Neural-network predictions.

At the ML-r2SCAN+rVV10 with HSE06 band edges level, calcium hexafluoroplatinate (011̄2) grown on bismuth triiodide (011̄2), fit 3 shows a valence-band edge of the film above that of the substrate of -2.50 eV.
At the ML-r²SCAN level, an isolated Co impurity in fcc zirconium shows a solution energy relative to the elemental solute of 0.78 eV.
According to ML-r²SCAN, a-Zn₀.₈₁Ge₀.₁₉O₁.₁₉ (remark: a learned potential made the glass) has a total dielectric constant (electronic + ionic) of 11.6.
According to ML-r2SCAN+rVV10, a bilayer of GaTeI (remark: this method failed a lab check) has an interfacial work of separation of 0.206 J m-2.
At the ML-r2SCAN+U level, triclinic ZnGdF₅ (P1̄, no. 2) shows an effective mass (holes) of 3.9 m₀.
According to ML-r²SCAN, monoclinic La₂ZrIn₂ (C2/m, no. 12) has an ωp of 1.79 eV.
According to ML-r²SCAN, monoclinic Rb₃Y(AsO₄)₂ (P2₁, no. 4) has an optical dielectric constant of 2.75.
According to ML-r2SCAN+rVV10, monoclinic Cs₃Ce₂PuSe₆ (C2/m, no. 12) has a CBM effective mass of 21.6 m₀.
At the ML-r²SCAN level, monoclinic CaRhF₅ (C2/c, no. 15) shows an effective mass (holes) of 5.2 m₀.
According to ML-HSE06+D3, trigonal Lu₂Sn₂S₅ (P3̄m1, no. 164) has an E_f of -1.39 eV/atom.
According to ML-HSE, cubic Hf₁₆Zn₈MoW₇ (I4̄3m, no. 217) has a predicted band gap of 0.00 eV.
According to ML-r²SCAN, the (311) surface of orthorhombic LiIn₂Cu₄ (Fmmm, no. 69) has a WF of 4.10 eV.
According to ML-r²SCAN, the (111) surface of LaRh2B2 (Fddd) has a F adsorption energy (r2SCAN) of -2.54 eV.
At the ML model of the study of a defect (r2SCAN, against HSE06's band edges) level, a Bᵢ center in orthorhombic CuTaS₃ (Pnma, no. 62) (remark: further charges may be stable) shows a defect formation energy at mid-gap under the most favorable growth conditions of 1.32 eV.
According to ML-r²SCAN, Zr2Ti11GaCo10Ni4 (Pn-3m) has a predicted band gap of 0.00 eV.
At the ML-r2SCAN+rVV10 with HSE06 band edges level, germanium monosulfide monolayer/niobium disulfide (remark: this method failed a lab check) shows an n-type Schottky barrier height of 2.21 eV.
At the ML-r2SCAN+rVV10 level, a-Pb₀.₄₆Ta₀.₄₅Ti₀.₀₉O₁.₇₇ (remark: a learned potential made the glass) shows an energy of formation from the elements of -2.52 eV/atom.
At the ML-r2SCAN+rVV10 level, amorphous hafnium aluminum silicon zirconium oxynitride (Al/(Hf+Al+Si+Zr) = 0.32, Si/(Hf+Al+Si+Zr) = 0.27, Zr/(Hf+Al+Si+Zr) = 0.08, N/(N+O) = 0.19) (remark: a learned potential made the glass) shows a density of 5.60 g/cm³.
At the ML-HSE06 with spin-orbit coupling where it matters, averaged at 300 K level, rhombohedral TlSrSCl (R3m, no. 160) shows a HSE06 mean hole effective mass mh* of 0.80 m₀.
At the ML-HSE level, rhombohedral potassium hexahydroxyplumbate (K₂Pb(OH)₆) (R3̄, no. 148) shows a predicted band gap of 3.89 eV.
At the ML-r2SCAN+rVV10 with HSE06 band edges level, zinc orthostannate (010) [spinel (110)] with a vanadium diboride (101̄1) overlayer (remark: this method failed a lab check) shows an n-type Schottky barrier height of 0.18 eV.
According to ML-r²SCAN, an isolated Cu impurity in metallic silver (Ag) has a solution energy relative to the elemental solute of 0.42 eV.
At the ML-r²SCAN level, a neutral Ca vacancy in CaHfO3 (Pnma) (Ca-rich) shows a defect formation enthalpy ΔHf of 10.13 eV.
According to an ML model of a dielectric-dependent hybrid+SOC, YGaO₃/silver niobate (substrate: Ba₀.₅Pb₀.₅TiO₃(001)) (remark: this method failed a lab check) has a valence-band edge of the first layer above that of the second layer of -0.92 eV.